Values estimated by a neural network for known or invented materials:

Crystal  Symmetry  System  Functional  ΔE_f without atomic relaxation [eV]
PaPt2In  P21/m  neutral Pt vacancy, Pt-rich  ML-r2SCAN meta-GGA  2.3
tetragonal Pb4SnMo3O12  I4mm, tetragonal  neutral Sn vacancy defect (Vac_Sn), tin chemical potential at its upper limit  ML-r2SCAN meta-GGA  5.1
triclinic SrB2S4O16  P-1, triclinic  neutral B vacancy defect (Vac_B), boron chemical potential at its upper limit  ML-r2SCAN meta-GGA  11
trigonal Os2Al3  P-3m1, trigonal  neutral Al vacancy defect (Vac_Al), aluminum chemical potential at its upper limit  ML-r2SCAN meta-GGA  3.7